ML estimates for materials that may not exist.

When rhombohedral CaMgBeMoO6 in R3, No. 146 is calculated with ML-r2SCAN meta-GGA, the formation energy with spin-orbit coupling is -2.72 eV/atom. When rhombohedral Na4Pb3O8 in R-3m, No. 166 is calculated with ML-r2SCAN meta-GGA, the hole mass (in the ab plane) is 3.8 m_e.